Crystal & Space group & Case & Theory & Remark & Result \\
\hline
Ba$_3$ZrNb$_2$O$_9$ & P-3m1, No. 164 & Ba vacancy diffusion, path: the easiest & ML-r²SCAN on a learned potential's paths & - & migration energy 3.3 eV \\
Sc$_5$GeSi$_2$ & I4/mcm, No. 140 & (112) slab & ML-DFT (r2SCAN) & - & surface energy σ 1.4 J m⁻² \\
La$_2$Ag$_6$AlB & I4mm, No. 107 & - & ML-DFT (r2SCAN) & - & K$_0$ 81 GPa \\
Ca$_2$Zn$_{17}$ & R-3m, No. 166 & - & ML-DFT (r2SCAN) & - & formation energy -0.2 eV/atom \\
Hf$_2$Ta$_2$NiC$_3$ & P6$_3$/mmc, No. 194 & (10-10) slab & ML-DFT (r2SCAN) & - & E$_{vac}$ − E$_F$ 3.8 eV \\
crystalline ReN on amorphous HfO2 with 7 O/nm² between them & - & - & ML-DFT (r2SCAN) & a learned potential made the glass; this method failed a lab check & effective gate work function φ$_m$,eff 5.5 eV \\
Y2GaAs & Cmcm & (101) surface & ML-r²SCAN+rVV10 & - & E$_{vac}$ − E$_F$ 3.7 eV \\
Hg0.25Zn0.25Mg0.5Se/Al0.5625Ga0.4375As0.4375Sb0.5625 on InP(001) & - & - & ML-HSE06 + spin-orbit coupling & this method failed a lab check & E$_c$(second layer) - E$_c$(first layer) 0.8 eV \\
CsCOF$_3$ & P-3m1, No. 164 & - & ML-hybrid DFT (HSE06) & - & predicted band gap E$_g$ 8.3 eV \\
NbS$_3$ & P-1, No. 2 & As substituting for S (AsS) & ML-DD-RSH-CAM & further charges may be stable & E(0/−) - E$_{VBM}$ 1.0 eV \\
BSCl & Pnnm, No. 58 & (501) slab & ML-r²SCAN+rVV10 & - & ionization energy 6.8 eV \\
AlAs$_{1-x}$P$_x$ (x = 0.9375)–Al$_x$Ga$_{1-x}$P (x = 0.25) heterointerface on a (001) AlP substrate & - & - & ML-HSE06 + spin-orbit coupling & this method failed a lab check & E$_c$(second layer) - E$_c$(first layer) 0.4 eV \\